Ru₂Sn₁₃ZnBa₄ in R3m, No. 160
functional: ML-r2SCAN
elastic constant (C44): 19.5 GPa

Rb2Th3Bi2Pb3Cl26 in R-3
functional: ML-r2SCAN+rVV10
elastic constant (C44): 11.2 GPa

Sn₃GaCa₄ in Pmm2, No. 25
functional: ML-r2SCAN
elastic constant (C44): 23.0 GPa

W₄MnTa in F-43m, No. 216
functional: ML-r2SCAN
elastic constant (C44): 117.4 GPa

RaFeMnO4 in I4mm
functional: ML-r2SCAN+U and HSE06
elastic constant (C44): 43.3 GPa

Sr₅Si₆Sb₄Pd₁₅ in P4/nmm, No. 129
functional: ML-r2SCAN
elastic constant (C44): 37.6 GPa

AuOs₂Ta₂C₂O in P2₁/m, No. 11
functional: ML-r2SCAN
elastic constant (C44): 97.7 GPa

Nb₅CN₄ in I4/m, No. 87
functional: ML-r2SCAN
elastic constant (C44): 127.7 GPa

Al₅Y₃Se₁₂ in Cccm, No. 66
functional: ML-r2SCAN
elastic constant (C44): 22.8 GPa

Zr₂HfTi₃N₆ in C2/m, No. 12
functional: ML-r2SCAN
elastic constant (C44): 191.6 GPa

Co₄Mg₅Si₈ in P31m, No. 157
functional: ML-r2SCAN
elastic constant (C44): 59.4 GPa

C₈H₉NOTe in P-1, No. 2
functional: ML-r2SCAN+rVV10
elastic constant (C44): 7.9 GPa